Output of a DFT surrogate for known or invented materials (not first-principles results).

compound & symmetry & case & functional & remark & result \\
\hline
In0.125Ga0.875Sb/GaSb on InAs(001) & - & - & ML-HSE06+SOC & this method failed a lab check & E$_v$(In$_{0.125}$Ga$_{0.875}$Sb) - E$_v$(GaSb) 0.05 eV \\
film of Cs$_2$S(100) on ZnO(10$\bar{1}$0) & - & - & ML-r²SCAN+rVV10 & this method failed a lab check & ideal work of separation 0.67 J m⁻² \\
Ba$_3$Au$_4$In$_4$ intermetallic & Immm & (1 0 5)-oriented surface & ML-DFT-r2SCAN & - & vacuum work function 3.10 eV \\
SrGeO3/BiAl0.25Sc0.75O3 on KTa0.5Nb0.5O3(001) & - & - & an ML model of a dielectric-dependent hybrid+SOC & this method failed a lab check & E$_v$(SrGeO$_3$) - E$_v$(BiAl$_{0.25}$Sc$_{0.75}$O$_3$) -0.77 eV \\
Cr(110) coating on BeO(10$\bar{1}$0) & - & - & ML-r²SCAN+rVV10 & this method failed a lab check & ideal work of separation 1.05 J m⁻² \\
Ag(001) coating on KMgF$_3$(110) & - & - & ML-r²SCAN+rVV10 with HSE06 band edges & - & Schottky barrier height for electrons 3.33 eV \\
La$_4$Ge$_4$O$_5$N$_6$ & P2$_1$3 & - & ML-DFT-r2SCAN & - & predicted energy gap 3.56 eV \\
film of Na(100) on ScN(100) & - & - & ML-r²SCAN+rVV10 & this method failed a lab check & ideal work of separation 0.54 J m⁻² \\
amorphous Sb2O5 on InGaAs2 & - & - & ML-r²SCAN with hybrid band edges & a learned potential made the glass; this method failed a lab check & E$_c$(Sb$_2$O$_5$) - E$_c$(InGaAs$_2$) 0.17 eV \\
Mn$_2$Ni$_4$B$_6$Pd$_3$Ru$_9$ & R3 & - & ML-DFT-r2SCAN & - & compression modulus 244 GPa \\
Bi & C2/m & dilute Ba solute & ML-r²SCAN+rVV10 & - & enthalpy of solution from the pure element -1.81 eV \\
InSb$_{0.125}$As$_{0.875}$/In$_{0.5}$Ga$_{0.5}$P$_{0.625}$Sb$_{0.375}$ heterojunction, (001) orientation, at the in-plane lattice constant of InP & - & - & ML-HSE06+SOC & this method failed a lab check & E$_v$(InAs$_{0.875}$Sb$_{0.125}$) - E$_v$(In$_{0.5}$Ga$_{0.5}$P$_{0.625}$Sb$_{0.375}$) 0.12 eV \\
CoAl(110) coating on CeO$_2$(110) & - & - & ML-r²SCAN+rVV10 with HSE06 band edges & - & Schottky barrier height for electrons 0.73 eV \\
amorphous Sb41Se45S14 & - & - & ML-r²SCAN+rVV10 & a learned potential made the glass & formation energy -0.19 eV/atom \\
silver bismuth oxide AgBiO$_2$ & R$\bar{3}$m & Ag–Bi antisite pair, charge: 0 & ML-DFT-r2SCAN & - & formation energy of a pair of neighbouring anti-site defects 1.63 eV \\
Ga$_5$Al$_2$ intermetallic & C2/c & (0 0 1)-oriented surface & ML-DFT-r2SCAN & - & energy of hydrogen adsorption with the regularized-restored SCAN (r²SCAN) functional 0.33 eV \\